Machine-learning estimates, not calculations

rock-salt NbN (100)/half-Heusler YPtSb (100) junction
functional: ML-predicted r2SCAN+rVV10
remark: this method failed a lab check: work of separation
work of separation: 1.28 J m⁻²

Fm-3m Pb(110) on P6/mmm TiB2(10-11)
functional: ML-predicted r2SCAN+rVV10
work of separation: 1.49 J m⁻²

tetragonal Sn (101)/TiO$_{2}$ (110) (P4$_{2}$/mnm) junction
functional: ML-predicted r2SCAN+rVV10
remark: this method failed a lab check: work of separation
work of separation: 0.71 J m⁻²

tetragonal FePt (001)/rhombohedral CuInO$_{2}$ (11-20) junction
functional: ML-predicted r2SCAN+rVV10
remark: this method failed a lab check: work of separation
work of separation: 2.01 J m⁻²

stannite-type Cu$_{2}$CdGeTe$_{4}$ (110)/rhombohedral Sb$_{2}$Te$_{3}$ (0001) junction
functional: ML-predicted r2SCAN+rVV10
work of separation: 0.3 J m⁻²

hexagonal Sr (10-10)/face-centered cubic Al (100) junction
functional: ML-predicted r2SCAN+rVV10
work of separation: 1.47 J m⁻²

Pnma Ir3Si4(100) on Pm-3m TlCl(110)
functional: ML-predicted r2SCAN+rVV10
remark: this method failed a lab check: work of separation
work of separation: 0.83 J m⁻²

CaF2-type NiSi$_{2}$ (110)/rhombohedral GeSb$_{2}$Te$_{4}$ (0001) junction
functional: ML-predicted r2SCAN+rVV10
remark: this method failed a lab check: work of separation
work of separation: 0.46 J m⁻²

rock-salt TbN (100) covered by hexagonal BaNiO3 (11-20)
functional: ML-predicted r2SCAN+rVV10
work of separation: 2.23 J m⁻²

interface between Ce (001) and γ-LiAlO2-type LiAlO$_{2}$ (100)
functional: ML-predicted r2SCAN+rVV10
remark: this method failed a lab check: a work of adhesion's change between two substrates
work of separation: 0.66 J m⁻²

B32 LiGa (110)/B1 LiF (100) junction
functional: ML-predicted r2SCAN+rVV10
remark: this method failed a lab check: work of separation
work of separation: 0.38 J m⁻²

monoclinic TaAs$_{2}$ (10-1)/tetragonal CoPt (101) junction
functional: ML-predicted r2SCAN+rVV10
work of separation: 2.44 J m⁻²